Crystal & Symmetry & Case & Functional & Remark & Result \\
\hline
film of TaAs$_{2}$(10$\bar{1}$) [C2/m] on BaO(100) [Fm$\bar{3}$m], fit 2 & - & - & ML-r2SCAN+rVV10 with HSE06 band edges & this method failed a lab check & Schottky barrier Φ$_{n}$ 2.22 eV \\
Nb14S5 & Pnma & Nb and S on each other's sites, charge: 0 & ML-DFT (r2SCAN) & - & antisite pair formation energy (nearby sites) 2.05 eV \\
CaTi$_{x}$Ge$_{1-x}$O$_{3}$ (x = 0.75)–KTaO$_{3}$ heterointerface, (001) orientation, at the in-plane lattice constant of PbSn$_{0.5}$Ti$_{0.5}$O$_{3}$ & - & - & an ML model of a dielectric-dependent hybrid + spin-orbit coupling & this method failed a lab check & valence band step from KTaO$_{3}$ to CaTi$_{0.75}$Ge$_{0.25}$O$_{3}$ 0.15 eV \\
KCrAs$_{2}$O$_{7}$ & P$\bar{1}$, #2 & - & ML-r2SCAN+U & - & enthalpy of formation -1.84 eV atom⁻¹ \\
Fm-3m NaBr(110) on I-42d CaGeN2(110), fit 2 & - & - & ML-r2SCAN+rVV10 with HSE06 band edges & - & valence band step from CaGeN$_{2}$ to NaBr -1.74 eV \\
Sc$_{3}$Sn$_{2}$SbC$_{5}$ & Pm, #6 & - & ML-r2SCAN+rVV10 & - & predicted energy band gap 0.00 eV \\
AcBr$_{2}$·H$_{2}$O & Pnma, #62 & - & ML-hybrid DFT (HSE06) & - & ε$_{inf}$ 3.40 \\
Pb$_{3}$HgRu$_{4}$O$_{14}$ (lead mercury ruthenium oxide) & Pmna, #53 & neutral oxygen monovacancy (VO), O-rich chemical potentials & ML-DFT (r2SCAN) & - & formation enthalpy 0.34 eV \\
AlP$_{1-x}$Sb$_{x}$ (x = 0.125)–Hg$_{x}$Cd$_{1-x}$Te (x = 0.375) heterointerface, (001) orientation, at the in-plane lattice constant of In$_{0.375}$Ga$_{0.625}$As & - & - & ML-HSE06 + spin-orbit coupling & this method failed a lab check & conduction band step from AlP$_{0.875}$Sb$_{0.125}$ to Hg$_{0.375}$Cd$_{0.625}$Te -0.07 eV \\
CaSn$_{2}$Se$_{4}$ (calcium tin selenide) & Cmcm, #63 & - & ML-hybrid DFT (HSE06) & - & predicted energy band gap 0.00 eV \\
La$_{4}$GeBiTe$_{2}$ & P2/m, #10 & - & ML-r2SCAN+rVV10 & - & shear modulus 32.6 GPa \\
VFeS$_{4}$ bilayer & - & - & ML-r2SCAN+rVV10 & this method failed a lab check & work of separation 0.365 J/m^2 \\